Output of a DFT surrogate for materials that may not exist (not first-principles results):

Formula & Space group & Case & Theory & Remark & Result \\
\hline
cubic B$_2$Ti$_2$O$_7$ & Fd-3m, no. 227 & temperature: 300 K & ML-r2SCAN & - & lattice contribution to thermal conductivity in the isotopically pure limit 4 W m-1 K-1 \\
amorphous Lu0.6Sr0.4O0.79N0.34 on monolayer WS2 & - & - & ML-r2SCAN with hybrid band edges & a learned potential made the glass; this method failed a lab check & conduction band offset (Lu$_{0.6}$Sr$_{0.4}$O$_{0.79}$N$_{0.34}$ relative to WS$_2$) 2.1 eV \\
TaNi$_3$/ZnO (0001) interface & - & - & ML-r2SCAN with HSE06 band edges & this method failed a lab check & n-SBH -0.7 eV \\
rhombohedral CdAl$_2$C$_2$O$_5$ & R-3m, no. 166 & - & ML-r2SCAN and HSE06 & - & low-frequency dielectric constant 9 \\
tetragonal MgAg$_2$SiTe$_4$ & I-42m, no. 121 & Pd$_{Mg}$ center & an ML model of the study of a defect (r2SCAN+rVV10, against HSE06's band edges) & further charges may be stable & mid-gap defect formation energy in the most favourable chemical-potential limit 1.0 eV \\
orthorhombic InSbS$_3$ & Pnma, no. 62 & (0 0 1) slab & ML-r2SCAN & - & ionisation energy 6.2 eV \\
orthorhombic Pd-Au-In compound PdAuIn$_2$ & Cmcm, no. 63 & - & ML-r2SCAN+rVV10 & - & bulk elastic modulus 109 GPa \\
tetragonal Ni-Pd-Ga compound Ni$_2$PdGa$_3$ & P4/mmm, no. 123 & - & ML-r2SCAN & - & bulk elastic modulus 169 GPa \\